Estimates from a network trained on simulations for materials that may not exist

[ML-r²SCAN with HSE06 band edges] PtP2O6 in Pmna, orthorhombic, F-for-O substitution (remark: further charges may be stable): donor level (+/0) above E_v = 2.13 eV
[ML-HSE] YTaO4 in C2/c, F on O's site (remark: further charges may be stable): donor level (+/0) above E_v = 4.60 eV
[ML-HSE] CaB2C2 in I4/mcm, B vacancy (remark: further charges may be stable): donor level (+/0) above E_v = 0.86 eV
[ML-HSE] ThGe3Mo2O14 in Imm2, orthorhombic, Mo-on-Th antisite defect (remark: further charges may be stable): donor level (+/0) above E_v = 2.46 eV
[ML-r²SCAN+rVV10 with HSE06 band edges] InAgGeTe4 in I-4, tetragonal, Sn-for-In substitution (remark: further charges may be stable): donor level (+/0) above E_v = 0.88 eV
[ML-DD-RSH-CAM] BiNb3Sb2O12 in P2/c, monoclinic, Nb-on-Bi antisite defect (remark: further charges may be stable): donor level (+/0) above E_v = 3.13 eV
[ML-HSE] zinc germanium arsenide in I-42d, tetragonal, Sb-for-Ge substitution (remark: further charges may be stable): donor level (+/0) above E_v = 1.06 eV
[ML-r²SCAN with HSE06 band edges] TiMgN2 in R32, rhombohedral, N-on-Ti antisite defect (remark: further charges may be stable): donor level (+/0) above E_v = 0.71 eV
[ML-HSE] Ag3SbSe2S2 in C2, monoclinic, Sn-for-Sb substitution (remark: further charges may be stable): donor level (+/0) above E_v = 0.09 eV
[ML-r²SCAN+rVV10 with HSE06 band edges] LaCa3P3 in P213, cubic, missing P atom (remark: further charges may be stable): donor level (+/0) above E_v = 1.53 eV
[ML-DD-RSH-CAM] AgBaSeF in P4/nmm, tetragonal, Nd-for-Ag substitution (remark: further charges may be stable; 4f levels left out): donor level (+/0) above E_v = 2.57 eV
[ML-HSE] β-tin tetraborate, P-for-Sn substitution (remark: further charges may be stable): donor level (+/0) above E_v = 2.94 eV
[ML-r²SCAN with HSE06 band edges] Sb2S3 in Pnma, interstitial Sb (remark: further charges may be stable): donor level (+/0) above E_v = 1.51 eV
[ML-r²SCAN with HSE06 band edges] BeGeO3 in R3c, rhombohedral, Br-for-O substitution (remark: further charges may be stable): donor level (+/0) above E_v = 4.79 eV
[ML-r²SCAN with HSE06 band edges] Lu2SrSe4 in Pnma, orthorhombic, F-for-Se substitution (remark: further charges may be stable): donor level (+/0) above E_v = 2.19 eV
[ML-HSE] stannite GaZn2CuS4, Al-for-Zn substitution (remark: further charges may be stable): donor level (+/0) above E_v = 2.61 eV
[ML-r²SCAN with HSE06 band edges] BaZrN2 in P4/nmm, Ho on Ba's site (remark: further charges may be stable; 4f levels left out): donor level (+/0) above E_v = 2.12 eV
[ML-r²SCAN with HSE06 band edges] Be3H10C13N6 in Pbam, N on Be's site (remark: further charges may be stable): donor level (+/0) above E_v = 1.24 eV
[ML-HSE] PdSiS3 in Pbam, orthorhombic, Sb-for-Pd substitution (remark: further charges may be stable): donor level (+/0) above E_v = 1.68 eV
[ML-r²SCAN with HSE06 band edges] RaBaF4 in Fm-3m, cubic, S-for-F substitution (remark: further charges may be stable): donor level (+/0) above E_v = 3.44 eV
[ML-HSE] Ba2InGaO5 in Imma, Sn on In's site (remark: further charges may be stable): donor level (+/0) above E_v = 2.93 eV
[ML-r²SCAN with HSE06 band edges] Zn3O(SO4)2 in P21/m, C on O's site (remark: further charges may be stable): donor level (+/0) above E_v = 2.47 eV
[ML-HSE] hafnium silicate in P2/c, monoclinic, missing O atom (remark: further charges may be stable): donor level (+/0) above E_v = 3.89 eV
[ML-HSE] SnCaSr in Pnma, orthorhombic, Gd-for-Ca substitution (remark: further charges may be stable; 4f levels left out): donor level (+/0) above E_v = 0.66 eV
[ML-HSE] Sr3GeO5 in P4/nmm, tetragonal, Cl-for-O substitution (remark: further charges may be stable): donor level (+/0) above E_v = 4.29 eV
[ML-HSE] ZnCeCsS3 in Cmcm, orthorhombic, Ba-for-Cs substitution (remark: further charges may be stable): donor level (+/0) above E_v = 2.64 eV
[ML-DD-RSH-CAM] ScPrS3 in Pnma, orthorhombic, missing S atom (remark: further charges may be stable; 4f levels left out): donor level (+/0) above E_v = 2.40 eV
[ML-r²SCAN+rVV10 with HSE06 band edges] copper(I) tetrathiomolybdate in P-42m, tetragonal, Cl-for-S substitution (remark: further charges may be stable): donor level (+/0) above E_v = 0.97 eV
[ML-HSE] AlTlSiO4 in P63, hexagonal, Al-on-Tl antisite defect (remark: further charges may be stable): donor level (+/0) above E_v = 3.40 eV
[ML-r²SCAN with HSE06 band edges] actinium fluoride in Pnma, orthorhombic, S-for-F substitution (remark: further charges may be stable): donor level (+/0) above E_v = 3.40 eV
[ML-HSE] Mn2NaNS in P4mm, tetragonal, missing N atom (remark: further charges may be stable): donor level (+/0) above E_v = 1.18 eV
[ML-r²SCAN with HSE06 band edges] CoGeTe in Pbca, F on Te's site (remark: further charges may be stable): donor level (+/0) above E_v = 0.39 eV